Estimates, from a fitted model

# ML-estimated lattice parameter a [Å]
La₃O₄ [No. 220]: 7.50
Mo₂P₂Au [No. 139]: 3.720
Y₂TeO₂ [No. 139]: 3.892
TbZn2Si2 [I4/mmm]: 4.127
YCa₃(OH)₆Br₃ [No. 164]: 5.680
Pt₀.₉₅Pd₀.₀₅ [No. 225]: 4.782
Re₀.₆Fe₀.₄ [No. 194]: 3.286
YAlAg2 [Fm-3m]: 6.94
Nb₅Ge₂.₈₃Ru₀.₁₇ [No. 193]: 8.25
Cr₂SnTe [No. 194]: 4.171
La₁.₉₂Ba₀.₀₈MgO₄ [No. 139]: 3.920
Ag₆GeMoO₈ [No. 141]: 7.88
ErCuBi [No. 216]: 5.648
Y0.91Dy0.09VO4 [I41/amd]: 7.21
Yb₀.₁Ca₀.₉Pd₂Al₃ [No. 191]: 8.80
CePd₂.₂Ge₂ [No. 139]: 4.350